Predictions of a model fitted to DFT:

[ML-hybrid DFT (HSE06)] K₂Li₂CeO₄ (C2/m), oxygen vacancy (V_{O}) (remark: further charges may be stable): transition level above valence band (+1/0) = 3.3 eV
[ML-r2SCAN with HSE06 band edges] Sr2SnO3 (P21/c), O vacancy (remark: further charges may be stable): transition level above valence band (+1/0) = 1.6 eV